Learned estimates of DFT results (not calculations):

ML-DFT-r2SCAN run on Sr2BaAlO4F (space group Fmmm) finished: electronic polarizability αe = 13.9 Å³ per formula unit
ML-DFT-HSE06 run on Na₂Li₂Y₃F₁₃ (space group #7) finished: electronic polarizability αe = 15.6 Å³ per formula unit
ML-DFT-HSE06 run on NaAg₃Ru₂O₆ (space group #12) finished: electronic polarizability αe = 25.5 Å³ per formula unit
ML-DFT-HSE06 run on Al₁₂Ge₆Te₁₄Se₉O₇ (space group #2) finished: electronic polarizability αe = 85 Å³ per formula unit
ML-DFT-HSE06 run on CaNd₃Si₇N₁₃ (space group #25) finished: electronic polarizability αe = 39.6 Å³ per formula unit
ML-DFT-HSE06 run on SrMnF6 (space group R-3m) finished: electronic polarizability αe = 8.0 Å³ per formula unit
ML-DFT-HSE06 run on CsCdScS2 (space group Cmme) finished: electronic polarizability αe = 21.1 Å³ per formula unit
ML-DFT-HSE06 run on Sn₄Te₃Se (space group #160) finished: electronic polarizability αe = 54.3 Å³ per formula unit
ML-DFT-r2SCAN run on SnAlO(RuO₃) (space group #37) finished: electronic polarizability αe = 14.2 Å³ per formula unit
ML-DFT-HSE06 run on Na₂Li₄Mn₂PbF₁₂ (space group #139) finished: electronic polarizability αe = 18.0 Å³ per formula unit
ML-DFT-HSE06 run on ScS₂ (space group #12) finished: electronic polarizability αe = 9.7 Å³ per formula unit
ML-DFT-r2SCAN run on ZnInAlSeS3 (space group P1) finished: electronic polarizability αe = 23.3 Å³ per formula unit
ML-r2SCAN and HSE06 run on Zn2GeTe4 (space group Pnma) finished: electronic polarizability αe = 38.1 Å³ per formula unit
ML-DFT-HSE06 run on Rb2V3O8(OH) (space group R-3m) finished: electronic polarizability αe = 24.1 Å³ per formula unit
ML-r2SCAN and r2SCAN+rVV10 run on Ga₂Se₅ (space group #36) finished: electronic polarizability αe = 29.9 Å³ per formula unit
ML-DFT-r2SCAN run on BaAl₂RuO₆ (space group #15) finished: electronic polarizability αe = 16.2 Å³ per formula unit
ML-DFT-r2SCAN run on YCuSe₂ (space group #62) finished: electronic polarizability αe = 15.6 Å³ per formula unit
ML-DFT-r2SCAN run on Sr₂CaB₂N₄ (space group #19) finished: electronic polarizability αe = 16.5 Å³ per formula unit
ML-DFT-r2SCAN run on Rb₂CuB₂₆P₄ (space group #62) finished: electronic polarizability αe = 42.3 Å³ per formula unit
ML-DFT-HSE06 run on GdCu₂O₄ (space group #15) finished: electronic polarizability αe = 11.3 Å³ per formula unit
ML-DFT-HSE06 run on Sr₂GeZrO₆ (space group #225) finished: electronic polarizability αe = 14.6 Å³ per formula unit
ML-DFT-HSE06 run on Na₃UF₇ (space group #8) finished: electronic polarizability αe = 10.2 Å³ per formula unit
ML-DFT-HSE06 run on Cs₂RbBiF₆ (space group #225) finished: electronic polarizability αe = 16.1 Å³ per formula unit
ML-DFT-HSE06 run on KH (space group Fm-3m) finished: electronic polarizability αe = 3.67 Å³ per formula unit